Machine-learning estimates, not calculations

With ML-estimated HSE06 hybrid DFT, we obtain for a pair made of a B substitutional on Si and a Hf substitutional on Si in α-quartz SiO2 (remark: shallow levels aren't counted) an Ec − ε(1+/0) of 7.45 eV.
With surrogate HSE06 hybrid DFT, we obtain for a pair made of a Ga substitutional on O and a La substitutional on Al in corundum (Al2O3) (remark: shallow levels aren't counted) an ε(0/1-) − Ev of 4.43 eV.
Calculations on migration of the P interstitial in Y2O3 (Ia-3) (bixbyite, q = +5) with ML-estimated r2SCAN meta-GGA yield a migration barrier of 2.7 eV.
With ML-HSE06 hybrid DFT, we obtain for Ga on Si's site next to Na on Si's site in zinc-blende SiGe (F-43m) (an ordered alloy) (remark: shallow levels aren't counted) an ε(2-/3-) − Ev of 0.94 eV.
With ML-predicted HSE06 hybrid DFT, we obtain for a pair made of an I substitutional on O and Mn at an interstitial site in beta-Ga2O3 (C2/m) (remark: shallow levels aren't counted) an ε(4+/3+) − Ev of 1.02 eV.
With ML-predicted HSE06 hybrid DFT, we obtain for a pair made of an In substitutional on Si and a Mg substitutional on Si in 4H-SiC (P63mc) a binding energy Eb for n-type limit, EF = Ec (energy released on pairing) of -0.96 eV.
With ML-predicted HSE06 hybrid DFT, we obtain for a pair made of a Mg substitutional on Sn and K at an interstitial site in α-SnO a binding energy Eb for Mg_Sn^{2-} + K_i^{1+} ⇌ (Mg_Sn-K_i)^{1-} (energy released on pairing) of 0.69 eV.
With estimated HSE06 hybrid DFT, we obtain for a pair made of a F substitutional on O and a Nb substitutional on La in hexagonal La2O3 a binding energy Eb for F_O^{1+} + Nb_La^{0} ⇌ (F_O-Nb_La)^{1+} (energy released on pairing) of 0.17 eV.
Calculations on vacancy-assisted diffusion of substitutional S on O sites in ZrO2 (P42/nmc) (tetragonal, q = +2) with ML-estimated r2SCAN meta-GGA yield a migration barrier of 1.55 eV.
With estimated r2SCAN meta-GGA, we obtain for migration of the K interstitial in Ge (Fd-3m) (diamond-cubic, q = +1) a migration barrier of 1.29 eV.
With estimated HSE06 hybrid DFT, we obtain for a pair made of a Ga substitutional on Sn and C at an interstitial site in rutile SnO2 (P42/mnm) a binding energy Eb for Ga_Sn^{1-} + C_i^{4+} ⇌ (Ga_Sn-C_i)^{3+} (energy released on pairing) of 2.92 eV.
Calculations on a pair made of a N-site vacancy and Li at an interstitial site in β-Si3N4 (P63/m) with ML-predicted HSE06 hybrid DFT (remark: shallow levels aren't counted) yield an ε(1-/2-) − Ev of 4.81 eV.
With ML-HSE06 hybrid DFT, we obtain for a pair made of a Zr substitutional on Ge and N at an interstitial site in alpha-quartz GeO2 (P3121) a binding energy Eb for Zr_Ge^{0} + N_i^{0} ⇌ (Zr_Ge-N_i)^{0} (energy released on pairing) of 0.55 eV.
With surrogate HSE06 hybrid DFT, we obtain for a pair made of a S substitutional on O and a Sr substitutional on Zr in ZrSiO4 (I41/amd) a binding energy Eb for S_O^{0} + Sr_Zr^{2-} ⇌ (S_O-Sr_Zr)^{2-} (energy released on pairing) of 0.24 eV.
Calculations on a pair made of a Fe substitutional on W and a Si substitutional on W in 2H-WS2 (P63/mmc) with surrogate HSE06 hybrid DFT (remark: shallow levels aren't counted) yield an ε(0/1-) − Ev of 0.32 eV.
With estimated HSE06 hybrid DFT, we obtain for C on Ga's site next to interstitial Ga in wurtzite GaN (P63mc) a binding energy Eb for C_Ga^{1+} + Ga_i^{1+} + e⁻ ⇌ (C_Ga-Ga_i)^{1+} (energy released on pairing) of 3.98 eV.
Calculations on vacancy-assisted diffusion of substitutional N on Si sites in Si (Fd-3m) (diamond-cubic, q = +2) with surrogate r2SCAN meta-GGA yield a migration barrier of 2.87 eV.
Calculations on Mg on Ti's site next to Ta on Ti's site in anatase TiO2 (I41/amd) with ML-HSE06 hybrid DFT (remark: shallow levels aren't counted) yield an Ec − ε(1+/1-) of 2.59 eV.
With ML-estimated HSE06 hybrid DFT, we obtain for a pair made of a Sn substitutional on Hf and Be at an interstitial site in baddeleyite-type HfO2 (remark: shallow levels aren't counted) an ε(2+/0) − Ev of 3.81 eV.
Calculations on vacancy-assisted diffusion of substitutional Si on N sites in AlN (P63mc) (wurtzite, q = +2) with surrogate r2SCAN meta-GGA yield a migration barrier of 3.83 eV.
With surrogate HSE06 hybrid DFT, we obtain for a pair made of an Al substitutional on Zr and a Sb substitutional on Hf in ordered Hf0.5Zr0.5O2 (Pc) (ordered mixed crystal) a binding energy Eb for n-type limit, EF = Ec (energy released on pairing) of 0.14 eV.
Calculations on Mg on Cu's site next to Ti on Cu's site in Cu2O (Pn-3m) with ML-HSE06 hybrid DFT yield a binding energy Eb for neutral pair from neutral constituents (energy released on pairing) of 0.75 eV.
With ML-predicted HSE06 hybrid DFT, we obtain for a pair made of a substitutional Pt dopant and Na at an interstitial site in cubic diamond (C) a binding energy Eb for Pt_C^{1+} + Na_i^{1+} ⇌ (Pt_C-Na_i)^{2+} (energy released on pairing) of -0.19 eV.
Calculations on migration of the Mn interstitial in YOF (R-3m) (rhombohedral, q = +3) with ML-r2SCAN meta-GGA yield a migration barrier of 2.08 eV.
With ML-predicted HSE06 hybrid DFT, we obtain for a pair made of a N substitutional on Se and a Sr substitutional on W in 2H-WSe2 (remark: shallow levels aren't counted) an ε(1+/0) − Ev of 0.1 eV.
Calculations on Te migration by the interstitial mechanism in InP (F-43m) (zinc-blende, charge 0) with surrogate r2SCAN meta-GGA yield a migration barrier of 0.91 eV.
With estimated HSE06 hybrid DFT, we obtain for a pair made of a C substitutional on B and Na at an interstitial site in cubic BN a binding energy Eb for neutral pair from neutral constituents (energy released on pairing) of 2.77 eV.
Calculations on Zn on Sc's site next to interstitial vanadium (V, which isn't a vacancy) in cubic Sc2O3 (Ia-3) with surrogate HSE06 hybrid DFT (remark: shallow levels aren't counted) yield an ε(2+/1+) − Ev of 2.79 eV.
Calculations on migration of the As interstitial in SrTiO3 (I4/mcm) (tetragonal, q = +5) with estimated HSE06 hybrid DFT yield a migration barrier of 1.86 eV.
Calculations on migration of the Hf interstitial in GaP (F-43m) (zinc-blende, q = +1) with ML-predicted r2SCAN meta-GGA yield a migration barrier of 1.74 eV.